Machine-learning estimates for known or invented materials (not first-principles results):

We ran ML-r2SCAN+rVV10 with HSE06 band edges on the R-3m magnesium cyanamide (01-12)/P-43m copper tantalum sulfide (110) heterojunction and found that its valence offset (film less substrate) is -1.15 eV.
When α-In2Se3 monolayer (tetrahedral indium down) contacted by ruthenium(0001) is calculated with ML-r2SCAN+rVV10 with HSE06 band edges (remark: this method failed a lab check), the electron barrier is 0.15 eV.
We ran ML-HSE06 on monoclinic Ag2HgSiS4 (space group P2/c, No. 13) and found that its predicted band gap is 1.82 eV.
When TlCeTe2 (space group R-3m) is calculated with ML-DD-r2SCANH with spin-orbit coupling, the predicted band gap is 1.74 eV.
When LaAl0.75Ga0.25O3/NaNbO3 on KNb0.5Sb0.5O3(001) is calculated with an ML model of a dielectric-dependent hybrid + SOC (remark: this method failed a lab check), the hole barrier from the first layer into the second is 0.00 eV.
We ran ML-r2SCAN+rVV10 on monoclinic C12H15TaO5S (space group P21, No. 4) and found that its hole mass is 8.1 m_e.
We ran ML-r2SCAN with HSE06 band edges on a Sc2Pt/H-terminated diamond(001) Schottky contact (remark: this method failed a lab check) and found that its electron barrier is 4.26 eV.
We ran ML-r2SCAN+rVV10 with HSE06 band edges on a Fm-3m praseodymium dihydride (110) contact to Fdd2 Ba3P4(010) (remark: this method failed a lab check; 4f levels left out) and found that its electron barrier is 0.05 eV.
We ran ML-HSE06 on a learned potential's paths on Ca migration by the vacancy mechanism in Ca2Ge7O16 (space group R-3) (charge: 2, path: the easiest) and found that its migration barrier is 1.51 eV.
When the (100) surface of orthorhombic VReN4H4 (space group Pmma, No. 51) is calculated with ML-r2SCAN+rVV10, the ionization potential is 2.54 eV.
We ran ML-r2SCAN on P and Mn on each other's sites in K2Ba4Mn3P6 (space group P42/mnm) (charge: 0) and found that its energy to exchange two nearby atoms is 2.89 eV.
When tetragonal RbLiO2 (space group I-42d, No. 122) is calculated with ML-r2SCAN, the electronic permittivity by r2SCAN is 2.70.